Machine-learning estimates, not calculations

According to surrogate r²SCAN+rVV10, the delafossite PtCoO2 (01-12)/cubic KZnF3 (110) interface (remark: this method failed a lab check: work of separation) has a separation work of 0.75 J/m2.
According to surrogate r²SCAN+rVV10, the cubic Ir (110)/cubic LuRh2 (100) interface has a separation work of 4.98 J/m2.
At the surrogate r²SCAN+rVV10 level, Ag(001) on Pd-ended PdCoO2(0001) (delafossite structure) (remark: this method has passed no lab check, and failed one on pairs that react) shows an ideal work of separation (W_sep) of 3.16 J/m2.
According to surrogate r²SCAN+rVV10, Im-3m Na(110) on P6/mmm SrAg5(11-21) has a separation work of 1.05 J/m2.